Approximate values: calculated results with some random noise added.

For an amorphous Be0.9Er0.1O1.05/Ge stack (remark: a learned potential made the glass; this method failed its lab check; 4f levels left out), approximate r2SCAN with hybrid band edges gives the electron barrier height as about 4.4 eV.
Approximate r2SCAN with HSE06 band edges predicts the n-SBH for the Nb/ZnSe (001) interface (remark: this method failed a lab check: a barrier's change between two contacts on one III–V crystal; this method failed a lab check: a barrier's change between two nitrides or other such compounds on Si or Ge) to be 1.3 eV.
If you need the n-SBH for the MoSi2/β-Ga2O3 (-201) interface (remark: this method failed its lab check), approximate r2SCAN with HSE06 band edges gives about -0.7 eV.
Entry for tetragonal ZrH2 (101) on top of monoclinic GaTe (20-1) (remark: this method failed a lab check: a barrier's change between two metals on one substrate): approximate r2SCAN+rVV10 with HSE06 band edges n-SBH = about 0.26 eV.
With exchange and correlation described by approximate r2SCAN+rVV10 with HSE06 band edges, the n-SBH for monolayer SnSe2 on Ti2CCl2 (remark: this method failed a lab check: a barrier's change between two contacts, against spectra) is -0.09 eV.
According to approximate r2SCAN with HSE06 band edges, the n-SBH for Mg3La on α-Ga2O3(0001) (remark: this method failed its lab check) equals about -0.2 eV.
Result for the Sc5Si3/Si (111) interface, with interfacial In (remark: this method failed its lab check), approximate r2SCAN with HSE06 band edges level, n-SBH: about 0.28 eV.
In this work, the n-SBH for Bi on ZnS(001) (remark: this method failed a lab check: a barrier's change between two contacts on one III–V crystal; this method failed a lab check: a barrier's change between two nitrides or other such compounds on Si or Ge) at the approximate r2SCAN with HSE06 band edges level is 1.43 eV.
Density functional theory with approximate r2SCAN+rVV10 with HSE06 band edges puts the n-SBH for Pnma Co2Si(101) on R-3m Bi2Te3(0001) (remark: this method failed a lab check: a barrier's change between two metals on one substrate) at about -0.2 eV.
If you need the n-SBH for cubic ZrRu (100) on top of rhombohedral CrBr3 (0001) (remark: this method failed a lab check: a barrier's change between two metals on one substrate), approximate r2SCAN+rVV10 with HSE06 band edges gives 0.49 eV.
The approximate r2SCAN+rVV10 with HSE06 band edges n-SBH for NaCl-type TbTe (100) on top of M-LiTa3O8 (010) (remark: this method failed a lab check: a barrier's change between two metals on one substrate; 4f levels left out) is 0.47 eV.
With the approximate r2SCAN with HSE06 band edges functional, the n-SBH for CaAl2 on AlGaN2(10-10) (remark: this method failed its lab check) works out to about 1.74 eV.
The entry for an amorphous Nb0.6Zr0.4O2.3/4H-SiC stack (remark: a learned potential made the glass; this method failed a lab check: barrier for electrons) records the approximate r2SCAN with hybrid band edges electron barrier height as -0.1 eV.
For body-centered cubic Ra (100) on top of SiO2 (001) [P4_12_12] (remark: this method failed a lab check: a barrier's change between two metals on one substrate), approximate r2SCAN+rVV10 with HSE06 band edges gives the n-SBH as 1.58 eV.
For the n-SBH of cubic ScAs (100) on top of tetragonal AgInSe2 (103) (remark: this method failed a lab check: a barrier's change between two metals on one substrate), approximate r2SCAN+rVV10 with HSE06 band edges yields 0.52 eV.
With exchange and correlation described by approximate r2SCAN+rVV10 with HSE06 band edges, the n-SBH for B-type pentoxide-type Nb2O5 (100) with an Ir (111) overlayer is about 0.71 eV.
